Estimated by a model fitted to DFT

Crystal	Space group	Case	Theory	Result
SiC	F-43m	Co migration by the interstitial mechanism, 3C, charge 0	ML-r2SCAN	activation energy for migration 1.84 eV
GaSb	F-43m	migration of interstitial Sn, zinc-blende, charge 0	estimated r2SCAN	migration barrier 0.82 eV
TiO2	-	As(i) in the -1 charge state, anatase	estimated r2SCAN	migration barrier 1.13 eV